Estimates, from a fitted model

# ML-estimated lattice constant c [ångströms]; ML-estimated thermal conductivity [W/(m K)]
Mo4CrPB2 (I4/mcm, #140), 9.90 20
Ga3.7Mn6LuGe2.3 (P6/mmm, #191), 6.46 5.9
Na2Mg2Ge3O9 (P6_3/m, #176), 8.74 4.1
Hf0.99Fe0.01SiO4 (I4_1/amd, #141), 5.92 12
SrIn4Cu9 (I4/mcm, #140), 8.92 50
In7CdCl12 (R-3), 17.70 0.54
HoAgF4 (P-6), 6.88 1.4
Sr2Ba0.15Cu2.85Br2O4 (I4/mmm, #139), 13.36 3.1
CsCrCdI6 (P321, #150), 13.38 0.43
In2W (I4/mmm, #139), 6.66 13
BGe4Pt6 (P6_3/mmc, #194), 6.77 9
Dy2TaO2 (I4/mmm), 10.10 11
Gd10IrAl3 (P6_3/mmc, #194), 7.06 2.6
Zr2MgPd2 (P4/mbm, #127), 4.017 12
MgHf2MnO6 (R-3), 12.20 3.7
SmInRu (P4/nmm, #129), 7.38 12
MgSnAs2 (I-42d, #122), 12.12 5.5
CaGa3Co (I4mm), 7.98 20
Ba2In0.49Nb1.51O6 (R3m), 18.24 1.6
V2Ge0.4As0.6C (P6_3/mmc, #194), 13.13 20
CoTa1.5Sb0.5O6 (P4_2/mnm, #136), 8.61 3.6
KCaCrF6 (P-31c, #163), 9.15 2.2
Rb2Sn0.98Hf0.02Cu3F12 (R-3, #148), 13.49 1.5
Nd2Fe3Co (P6/mmm, #191), 6.21 8